About these data: all values are estimated by a machine-learned model of the named method and are neither calculated nor measured. Some random noise has been added.

Property: total binding energy (energy released on assembling the neutral cluster from isolated neutral defects); system: the vacancy-centred As2V cluster in silicon; estimated HSE06 value: about 3.5 eV.
System: the W-on-Ge substitution directly beside the N interstitial in germanium; functional: estimated HSE06; defect-pair binding energy (all species neutral, positive for attraction): 2.72 eV.
The binding energy (drop in energy from two distant neutral defects to one neutral pair) for a defect pair in Ge with Cl at an interstitial site next to B on the Ge sublattice, according to estimated HSE06, is 1.01 eV.
If you need the neutral-pair binding energy for Si with one Zn atom in an interstitial position sitting right next to the Au interstitial, estimated HSE06 gives 1.1 eV.
Based on estimated HSE06, the neutral complex binding energy for a defect pair in Ge (Fd-3m) with one F atom in place of a host Ge atom next to the F_Ge substitutional defect is estimated at about 2.0 eV.
The table lists the estimated HSE06 neutral-pair binding energy (positive when the pair is more stable than its separate neutral parts) for silicon with an extra Pt atom between lattice sites sitting right next to one Pt atom in an interstitial position as about 1.32 eV.
